Task: estimate the ML-HSE result for Ag3CoI8 (silver cobalt iodide) in #21.
Answer: estimated E_gap 0.00 eV

Q: What does ML-r²SCAN give for LaIn7B6Mo2O26 in #65?
A: The hole effective mass mh* is 12.0 mₑ.

Q: What does ML-HSE06+SOC give for a Hg0.3125Zn0.6875S/Si heterostructure, strained to Ge (110) (remark: this method failed a lab check)?
A: The conduction band discontinuity ΔEc (positive if higher in Si) is 0.22 eV.

Task: estimate the ML-r2SCAN with HSE06 band edges result for a cesium-on-copper antisite defect (Cs_Cu) in CsCuHfSe2S in #63 (remark: further charges may be stable).
Answer: (+/0) donor level above the valence band 0.70 eV

Task: estimate the ML-r2SCAN with HSE06's shift result for a-Ge48Si19Te33 (remark: a learned potential made the glass; this method failed a lab check).
Answer: estimated Tauc band gap 0.55 eV

Q: What does ML-r2SCAN+rVV10 give for C4H12Cl3CuN2 in C2/c?
A: The ΔEf is -0.39 eV per atom.

Q: What does ML-HSE give for C10H16N10S2Zn in #15?
A: The estimated E_gap is 5.29 eV.

Q: What does ML-r²SCAN give for ordered Ba0.5Ca0.5PtCu in #164?
A: The B0 is 75 GPa.

Q: What does ML-r²SCAN give for ordered MgGa0.25Al0.75 in #25?
A: The B0 is 56 GPa.

Task: estimate the ML-r²SCAN result for a-As7Se59S34 (remark: a learned potential made the glass).
Answer: dielectric constant κ (static) 6.93

Q: What does ML-r2SCAN+rVV10 give for the RuAl(110)/SrO-terminated SrTiO3(001) interface (remark: this method failed a lab check)?
A: The interface separation energy is 0.95 J m⁻².

Q: What does ML-DD-RSH-CAM with spin-orbit coupling give for La14Ge3Pd9O54 in #2?
A: The estimated E_gap is 2.39 eV.

Task: estimate the ML-r2SCAN+rVV10 result for a film of Pnma BeAl2O4(100) on Fm-3m TiN(100) (remark: this method failed a lab check).
Answer: work of separation per unit area 1.77 J m⁻²

Task: estimate the ML-r2SCAN+rVV10 result for amorphous 56.2Ta2O5-22.3Sc2O3-21.4TiO2 (mol%) (remark: a learned potential made the glass).
Answer: volumetric mass density 6.66 g/cm^3

Q: What does ML-r²SCAN give for Ti4InAs (titanium indium arsenide) in #124?
A: The modulus of elasticity in shear is 67 GPa.

Task: estimate the ML-r2SCAN with HSE06 band edges result for BeCu on CdTe(001) (remark: this method failed a lab check).
Answer: Ec − EF at the interface 0.36 eV

Task: estimate the ML-r2SCAN+rVV10 result for ordered Sr0.5Ca0.5Se in #123.
Answer: B0 49.8 GPa

Q: What does ML-r²SCAN give for the intermetallic Fe3Pt (101) surface in #71?
A: The workfunction is 4.13 eV.

Task: estimate the ML-HSE result for Ga on Ge's site in Cu2ZnGeTe4 in I-4 (remark: further charges may be stable).
Answer: (0/-) acceptor level above the valence band 0.02 eV

Q: What does ML-r2SCAN and r2SCAN+rVV10 give for Tl2ReO3F3 in P3m1?
A: The clamped-ion dielectric permittivity ε(∞) is 3.61.

Task: estimate the ML-r2SCAN+rVV10 result for ZnBe2Te3 (zinc beryllium telluride) in #9 (T/K = 300).
Answer: isotopically pure κph 20.6 W m⁻¹ K⁻¹

Task: estimate the ML-r²SCAN result for intermetallic Mg2Ir6Sn in #115.
Answer: ΔEf -0.19 eV per atom

Q: What does an ML model of the study of adsorption in HSE06 (starting from r2SCAN's structures) give for the (001) surface of LiSn3Te4 in I4/mmm?
A: The HSE06 adsorption energy of N is 2.07 eV.

Q: What does ML-r2SCAN+U and HSE06 give for Cr(SbF4)F in #31?
A: The static relative permittivity is 8.6.

Task: estimate the ML-r²SCAN result for Fe68B23Ge9 amorphous alloy (remark: a learned potential made the glass; the modulus is about 15% above a fully relaxed glass's).
Answer: Young's modulus E 168 GPa

Q: What does ML-r2SCAN+rVV10 give for a film of Fm-3m Al(110) on P-6m2 WC(10-10) (remark: this method failed a lab check)?
A: The work of separation per unit area is 3.39 J m⁻².

Task: estimate the ML-r²SCAN result for the (11-20) surface of Zr6IrGa2 in P-62m.
Answer: specific surface energy 1.76 J m⁻²

Q: What does an ML model of a dielectric-dependent hybrid+SOC give for a LaInO3/PbZrO3 heterostructure, strained to SrHf0.25Ti0.75O3 (001) (remark: this method failed a lab check)?
A: The valence band discontinuity ΔEv (positive if higher in LaInO3) is -0.61 eV.

Q: What does ML-r²SCAN give for YRh5 on BP(001)?
A: The γ_int is -0.15 J m⁻².

Q: What does ML-r2SCAN+rVV10 give for CaZr3ScGaGeO13 in #4?
A: The estimated E_gap is 2.66 eV.

Task: estimate the ML-r²SCAN result for a single Zn ↔ In site swap in ZnIn2S4 (ZIS) in #164 (charge: 0).
Answer: close anti-site pair energy 0.32 eV

Q: What does ML-r2SCAN+rVV10 give for the 1L-SnS2/ZrN(100) interface?
A: The unrelaxed W_sep is 2.96 J m⁻².